Machine-learning estimates, not calculations

β-Si3N4, H_i defect adjacent to a single Zr atom replacing Si; surrogate HSE06 (remark: shallow levels aren't counted); +1/-1 ionization level above the VBM: 3.01 eV
anatase TiO2, Y_Ti-Ni_i pair; ML-estimated HSE06 (remark: shallow levels aren't counted); ε(0/-1) − E_V: 3.31 eV